Estimates, from a fitted model

Columns: ML-estimated bandgap [eV]; ML-estimated bulk modulus B [gigapascals]
ScCuTe2: 0.54 47.1
Sr2AsSbSe5: 1.31 35.5
P-1 Na(GeS2)2: 2.75 22.4
Na2Cd0.95Hg0.05Ge2Se6: 2.33 23.4
W0.94P0.06Se2: 1.59 49.3
Tl2PbCl4: 3.46 20.3
Li2SrZrS4 (I-42m, tetragonal): 3.20 43.7
BaSmTaO5: 4.11 120
I41/amd Ti0.5Zr0.5S2: 0.97 43.8
KEu3SiO7: 3.31 115
Li24PrTe3N7: 2.60 51
zirconium nitride fluoride (ZrNF): 3.14 167
Si0.9Se0.1O2: 6.55 56
Cu2CdGeO4: 1.54 103
Cu0.8Mg0.2Al2O4: 2.87 199
Nd2CrO6 (I-42m, tetragonal): 2.35 112
potassium gallium disulfide (KGaS2): 3.65 31.5
Cs2TlCdSCl9: 3.20 14.8
RbSr6PrSe4S4: 3.13 43.9
RbSrMg2B2O6F: 6.34 75
Mn0.8Pd0.2F2: 5.04 85
CsBiSe1.9S0.1 (P21/c, monoclinic): 0.93 20.5
Li2ZnIBr5: 2.85 13.6
As5CoO8: 2.90 39.9